Estimated by a model fitted to DFT

compound  symmetry  system  method  remark  result
silicon  -  substitutional Na on the Si site and substitutional Sb on the Si site side by side  ML-predicted HSE06  shallow levels aren't counted  transition level above valence band (+1/0) 0.22 eV
polar orthorhombic HfO2  -  iodine atom occupying an oxygen site next to a V_Hf vacancy  ML-estimated HSE06  shallow levels aren't counted  ε(-1/-3) above the valence band maximum 2.53 eV
α-Al2O3  -  Li occupying one Al site and Lu occupying one Al site on neighbouring sites  ML-HSE06  shallow levels aren't counted  +2/+1 charge-state transition energy above the VBM 0.28 eV
zinc-blende GaAs  -  Hf interstitial [+4]  ML-predicted r2SCAN  -  rate-limiting migration barrier 2.11 eV
cubic BN  -  Ni on B's site next to Zn on B's site  surrogate HSE06  -  binding energy (positive if they attract) (Fermi level at the valence band's top) 0.55 eV
zinc-blende CdTe  -  C(i)^-2  ML-HSE06  -  migration barrier 1.06 eV
anatase TiO2  I41/amd  Ga on O's site next to interstitial Fe  ML-estimated HSE06  shallow levels aren't counted  +1/0 thermodynamic level below the CBM 0.72 eV
hexagonal La2O3  P-3m1  Ge on La's site next to P on O's site  ML-predicted HSE06  shallow levels aren't counted  thermodynamic +4/+2 level above the valence band 2.48 eV
monoclinic ZrO2  -  nearest-neighbor pair of a Na interstitial and Be on the Zr site  ML-predicted HSE06  -  binding energy with pair and constituents neutral 4.98 eV
WS2  P63/mmc  Hf(i) [+1], bulk 2H  ML-r2SCAN  -  migration barrier 1.64 eV
Ge  Fd-3m  Sn_i in the +1 charge state, diamond-cubic  estimated r2SCAN  -  migration barrier 1.05 eV
α-quartz SiO2  -  single Te atom replacing O adjacent to a single As atom replacing O  ML-estimated HSE06  shallow levels aren't counted  transition level above valence band (+1/0) 3.43 eV